Surrogate-model predictions

| Formula | Symmetry | System | Method | Remark | Result |
|---|---|---|---|---|---|
| TaC | Fm-3m | cadmium migration by the vacancy mechanism, rock-salt, on Ta's site, paired with a vacancy of Ta | ML-predicted r2SCAN | - | kinetic barrier to long-range diffusion 4.49 eV |
| monoclinic ZrO2 | P21/c | V_O-V_Zr complex | estimated HSE06 | shallow levels aren't counted | energy of the +2/+1 transition below the conduction band bottom 4.04 eV |
| 3C-SiC | - | P on Si's site next to interstitial Mn | ML-predicted HSE06 | - | binding energy of the +1 complex 0.22 eV |
| zinc-blende CdTe | - | In on the Cd sublattice with substitutional C on the Te site as its nearest neighbour | surrogate HSE06 | - | Fermi-level-dependent binding energy at the valence band's top 0.3 eV |
| HfO2 | P21/c | Ag atom at an interstitial site, q = 0, monoclinic | ML-HSE06 | - | rate-limiting migration barrier 2.12 eV |
| wurtzite AlN | P63mc | substitutional K on the Al site next to an interstitial K atom | ML-predicted HSE06 | - | equilibrium binding energy at the conduction band's bottom 1.38 eV |
| rutile SnO2 | P42/mnm | nearest-neighbor pair of Si substituting for Sn and Ca replacing a Sn atom | surrogate HSE06 | - | binding energy (positive if they attract) (between neutral defects) 1.09 eV |
| hexagonal La2O3 | - | Ge on La's site next to K on La's site | ML-predicted HSE06 | - | binding energy (positive if they attract) (Ge_La(-1) + K_La(-2) → Ge_La–K_La(-3)) 0.1 eV |
| wurtzite GaN | P63mc | Ba substituting for Ga paired with a P atom occupying a N site | ML-HSE06 | - | binding energy (positive if they attract) (Fermi level at the conduction band's bottom) -0.29 eV |
| zinc-blende InP | - | interstitially diffusing C with charge -2 | ML-r2SCAN | - | activation energy for migration 1.21 eV |
| β-Si3N4 | P63/m | nearest-neighbour configuration of Cr at an interstitial site and one C atom in place of a host N atom | ML-predicted HSE06 | shallow levels aren't counted | +2/+1 level relative to the VBM 1.16 eV |
| HfZrO4 | Pc | complex of substitutional F on the O site and the Ca_Zr substitutional defect at nearest-neighbour separation, an ordered alloy | surrogate HSE06 | - | binding energy evaluated at mid-gap 0.75 eV |
| rutile GeO2 | - | interstitial vanadium diffusion, triply positive | estimated r²SCAN | - | migration barrier 1.04 eV |
| InGaAs2 | P-4m2 | Ti migration by the interstitial mechanism, ordered zinc-blende, charge 0 | estimated HSE06 | - | energy barrier for diffusion (excluding formation) 0.88 eV |
| crystalline InGaZnO4, with Ga and Zn ordered in rows | - | tellurium at an oxygen site paired with interstitial gallium | surrogate HSE06 | - | equilibrium binding energy at the conduction band's bottom 0.43 eV |
| α-Al2O3 | - | substitutional Ga on the Al sublattice next to Nb on the Al site | surrogate HSE06 | - | binding energy of the pair in charge state -2 0.79 eV |
| monoclinic Ga2O3 | - | extra, interstitial chromium atom beside substitutional iron on the gallium sublattice | ML-HSE06 | - | binding energy (positive if they attract) (between neutral defects) 0.88 eV |
| α-quartz SiO2 | - | Hf on the Si site paired with a Fe interstitial | ML-estimated HSE06 | - | charge-conserving binding energy for Hf_Si(0) + Fe_i(-1) → Hf_Si–Fe_i(-1) 0.86 eV |
| diamond cubic Si | Fd-3m | Pt_Si-N_i complex | ML-predicted HSE06 | - | binding energy with pair and constituents neutral 1.47 eV |
| HfSiO4 | I41/amd | Ti on Hf's site next to interstitial Mn | ML-predicted HSE06 | - | binding energy at E_F = the conduction band's bottom -0.26 eV |
| tungstenite (WS2) | P63/mmc | 1NN complex of interstitial Li with substitutional Cl on the S site | estimated HSE06 | shallow levels aren't counted | thermodynamic charge transition level (+2/+1) from the valence band 0.69 eV |
| bixbyite In2O3 | - | F_O-Y_In complex | ML-predicted HSE06 | - | binding energy (positive if they attract) (Fermi level at the host's own trapped hole's level) 0.1 eV |
| diamond | - | C_i-Mn_i pair | ML-estimated HSE06 | shallow levels aren't counted | transition level above valence band (+1/0) 3.15 eV |
| zinc-blende AlAs | - | Ta_Al-H_i complex | ML-HSE06 | shallow levels aren't counted | ε(0/-1) above the valence band maximum 1.84 eV |
| SiGe, ordered as zinc blende (the real alloy is random) | - | Cr_Ge-Zn_Ge complex | estimated HSE06 | - | binding energy (positive if they attract) (Fermi level at the valence band's top) 1.12 eV |
| anatase (TiO2) | - | Ag on Ti's site next to interstitial H | ML-predicted HSE06 | - | stabilization energy of the pair in Ag_Ti(+1) + H_i(+1) → Ag_Ti–H_i(+2) 0.19 eV |
| Sc2O3 | - | Sb on interstitial sites, q = +5, bixbyite | ML-predicted HSE06 | - | kinetic barrier to long-range diffusion 2.44 eV |
| fcc Pt | - | Au_Pt bound to a nearest-neighbour Pt vacancy | ML-estimated r2SCAN | - | migration enthalpy 1.4 eV |
| diamond-cubic Ge | Fd-3m | complex of a Cu interstitial and interstitial N | estimated HSE06 | shallow levels aren't counted | ε(+1/0) − E_V 0.09 eV |
| cubic Y2O3 | Ia-3 | complex of aluminum at an yttrium site and interstitial sodium | ML-HSE06 | - | binding energy (attraction positive) for Al_Y(-1) + Na_i(0) → Al_Y–Na_i(-1) 0.8 eV |
| h-BN | - | complex of S in place of one N atom and a Sn_B substitution | surrogate HSE06 | - | complex binding energy with E_F at mid-gap 0.62 eV |
| rock-salt MgO | - | one Ti atom in place of a host Mg atom and substitutional Ti on the Mg site on neighbouring sites | ML-predicted HSE06 | - | reaction energy gain for Ti_Mg(+1) + Ti_Mg(+2) → Ti_Mg–Ti_Mg(+3) -0.75 eV |